Estimates, from a fitted model

For each compound: ML-estimated bulk modulus [GPa]; ML-estimated room-temperature thermal conductivity [W/(m K)]; ML-estimated volume per atom [Å³]; ML-estimated Debye temperature [K]
EuSe4W, 32.6 1.50 27.0 160
TmSb12Ru4, 102 2.22 23.1 260
BaBiO2Br, 40.0 1.14 22.8 190
DyIn2Se4, 53 0.94 26.1 200
CdSiSb2, 56 4.68 29.2 220
vanadium osmium carbide V2OsC, 291 36.7 11.47 500
gallium nickel silicide Ga2Ni3Si5, 144 35.4 13.66 460
rubidium palladium molybdenum oxide Rb2PdMo2O8, 27.2 1.66 18.17 220
hafnium iridium carbide Hf3IrC4, 272 15.0 11.83 470
ordered Ba0.5Sr0.5CO3, 54 1.25 13.92 350
Rb2MgIr2O6, 92 2.59 14.58 290
Ta1.2Ti4.8AlSiC4, 182 20.9 12.31 620
LuGa12, 69 27.9 18.35 270
HfSeO, 129 4.17 16.52 310
neodymium dioxide (NdO2), 156 4.62 13.93 410
YBaCo3.5Fe0.5O7, 116 2.84 13.42 380
EuSe0.02S0.98, 60 3.21 26.6 270
potassium gadolinium gallium oxide KGdGa2O5, 97 3.24 13.81 390
CaSc2(SeO3)4, 36.7 1.79 15.19 310
CoNb2CaNa4O9, 104 1.69 12.23 490
LaPS, 77 2.20 23.0 330
ScLa2SbO7 [Imma], 160 1.96 13.64 490
bismuth antimonide Bi0.97Sb0.03, 34.3 9.0 34.8 120
CrNiH2O5, 56 3.11 10.32 440
thallic sulfide (Tl2S3), 23.9 0.74 25.8 140
Ti2O, 191 27.6 12.22 630
Ti2Pd0.5Ni0.5, 148 16.0 15.44 380
Y0.9Sc0.1H2.9 [P-3c1], 78 5.0 9.57 520
sodium nickel oxide Na14Ni2O9, 57 2.92 14.18 430
praseodymium beryllium phosphide PrBe3P3 [P63/mmc], 89 6.1 15.80 510
CuAs3, 68 4.58 21.1 290
nickel pernitride (NiN2), 208 31.9 8.34 630